Surrogate-model predictions for real and hypothetical materials (not first-principles results).

ML-r2SCAN run on a-SiO2 covered by RuMo (remark: a learned potential made the glass) finished: unrelaxed work of separation = 1.39 J/m²